## Mo4Ni3Fe3Hf2 [P63/mmc, hexagonal]
ML-r²SCAN, from the Fermi surface results
mean plasma frequency: 1.95 eV

## Co4FeTa2YB5 [I4/mmm, tetragonal]
ML-DFT (r2SCAN) results
plasma frequency: 2.92 eV

## ZnCu3Pd [C2/m, monoclinic]
ML-DFT (r2SCAN) results
plasma frequency: 6.95 eV

## Al2ScSi [P4/nmm, tetragonal]
ML-DFT (r2SCAN) results
plasma frequency: 5.01 eV

## GaSc5ZrY3N5 [Amm2, orthorhombic]
ML-DFT (r2SCAN) results
plasma frequency: 2.65 eV

## Ti12BeB3C4 [Cmcm]
ML-DFT (r2SCAN) results
plasma frequency: 2.33 eV

## MgCoAs [P-3]
ML-DFT (r2SCAN) results
plasma frequency: 1.88 eV

## ordered Sc3AsSe1.5S0.5 [C2/m, monoclinic]
ML-DFT (r2SCAN) results
plasma frequency: 3.62 eV

## GaIrLa [Pnma, orthorhombic]
ML-DFT (r2SCAN) results
plasma frequency: 3.38 eV

## Sn6SbSe3S2 [C2/m, monoclinic]
ML-r²SCAN+rVV10 results
plasma frequency: 3.48 eV

## Ag4Bi2PrCa [R-3m, rhombohedral]
ML-DFT (r2SCAN) results
plasma frequency: 3.49 eV

## KCa2Au4 [I4/mmm]
ML-DFT (r2SCAN) results
plasma frequency: 4.06 eV